Machine-learning estimates for possibly hypothetical materials (not first-principles results)

La₃Pd₈Au (space group R3m, rhombohedral)
functional: ML-r2SCAN meta-GGA
intraband plasma frequency: 2.5 eV